Approximate values from a learned model for real and hypothetical materials:

Within ML-r²SCAN, yttrium dissolved at low concentration in β-W is found to have a solution energy relative to the elemental solute of 2.91 eV. Within ML-r2SCAN with HSE06 band edges, Lu_Ta in tantalum vanadium oxide Ta9VO25 [I-4, no. 82] (in the growth that favours it most) (remark: further charges may be stable) is found to have a midgap formation energy of 2.09 eV. Within ML-HSE06 with spin–orbit coupling, the Al0.5In0.5As–Mg0.25Cd0.75S heterointerface, (001) orientation, at the in-plane lattice constant of InP (remark: this method failed a lab check) is found to have a conduction band offset (second layer relative to the first layer) of -0.28 eV. Within ML-r2SCAN+U, SrNiZrO6 [Cmc21] is found to have an effective mass of holes of 4.0 m_0.